Machine-learning estimates, not calculations

ScPt(111)/CuAl(001) interface by ML-estimated r2SCAN+rVV10 -> ideal work of separation 3.07 J/m2
BaNbO3(100)/RuAl(110) interface by ML-estimated r2SCAN+rVV10 -> ideal work of separation 2.42 J/m2
Fm-3m NaBr(100) on P4/n SrBr2(001) by ML-estimated r2SCAN+rVV10 -> ideal work of separation 0.27 J/m2
K2Se3(110)/BaSnF6(11-20) interface by ML-estimated r2SCAN+rVV10 -> ideal work of separation 0.3 J/m2